{"compound": "K₀.₅Ag₀.₅Ta₀.₇₅Nb₀.₂₅O₃/SrₓPb₁₋ₓZrO₃ (x = 0.5) heterojunction grown on SrTiO₃(001)", "method": "an ML model of a dielectric-dependent hybrid + SOC", "remark": "this method failed a lab check", "CBO (Sr₀.₅Pb₀.₅ZrO₃ relative to K₀.₅Ag₀.₅Ta₀.₇₅Nb₀.₂₅O₃) [eV]": 1.60}
{"compound": "LaScO₃/Sr₀.₅Pb₀.₅Hf₀.₇₅Sn₀.₂₅O₃ heterojunction grown on KNbO₃(001)", "method": "an ML model of a dielectric-dependent hybrid + SOC", "remark": "this method failed a lab check", "CBO (Sr₀.₅Pb₀.₅Hf₀.₇₅Sn₀.₂₅O₃ relative to LaScO₃) [eV]": -1.59}
{"compound": "Ba₀.₅Sr₀.₅Hf₀.₇₅Ti₀.₂₅O₃/La₀.₅Bi₀.₅Al₀.₂₅Lu₀.₇₅O₃ heterojunction grown on PrScO₃(001)", "method": "an ML model of a dielectric-dependent hybrid + SOC", "remark": "this method failed a lab check", "CBO (La₀.₅Bi₀.₅Al₀.₂₅Lu₀.₇₅O₃ relative to Ba₀.₅Sr₀.₅Hf₀.₇₅Ti₀.₂₅O₃) [eV]": 0.34}
{"compound": "LaAl0.75Lu0.25O3/LaAl0.5In0.5O3 on SrTiO3(001)", "method": "an ML model of a dielectric-dependent hybrid + SOC", "remark": "this method failed a lab check", "CBO (LaAl₀.₅In₀.₅O₃ relative to LaAl₀.₇₅Lu₀.₂₅O₃) [eV]": 0.14}